Surrogate-model predictions.

- amorphous As₄₂S₅₁Sb₇: ML-hybrid DFT (HSE06) (remark: a learned potential made the glass) predicted band gap (tail states excluded) 2.39 eV
- amorphous Ge₀.₆₃Sc₀.₃₄Mg₀.₀₃O₁.₈: ML-DFT (r2SCAN) (remark: a learned potential made the glass) predicted bandgap energy with band tails included 3.74 eV
- amorphous Al₀.₈₄Ta₀.₁₁La₀.₀₅O₁.₆₁: ML-DFT (r2SCAN) (remark: a learned potential made the glass) predicted bandgap energy with band tails included 4.01 eV
- amorphous Y52Al34Si14 oxide: ML-DFT (r2SCAN) (remark: a learned potential made the glass) predicted bandgap energy with band tails included 4.34 eV